# Output of a DFT surrogate for materials that may not exist (not simulated directly)

[ML-r2SCAN+rVV10 with HSE06 band edges] IrO2(110)/1L Sb2Te3 junction (remark: this method failed a lab check): electron barrier = 0.07 eV
[ML-r2SCAN with HSE06 band edges] MgCu2SnSe2S2 in Pmn21, Sn on Cu's site (remark: further charges may be stable): transition level above valence band (+1/0) = 1.25 eV
[ML-r2SCAN+rVV10] Ca1 Sb2 Sr2 in Ibam: bulk modulus = 33.5 GPa
[ML-r2SCAN] F3 Na1 Zn1 in Pm-3m: bulk modulus = 90 GPa
[ML-HSE06] Cu1 F6 Li1 Sr1 in P-6m2: electronic permittivity = 2.49
[ML-r2SCAN with HSE06 band edges] Cu1 In1 Se4 Si1 in I-4, vacant Cu site (remark: further charges may be stable): transition level above valence band (0/-1) = 0.11 eV
[ML-r2SCAN] Cd1 Na2 S1 Te1 in Ima2: electronic permittivity by r2SCAN = 4.98
[ML-r2SCAN] Hf1 N2 Zn1 (10-10) in P63mc: ionization potential = 4.79 eV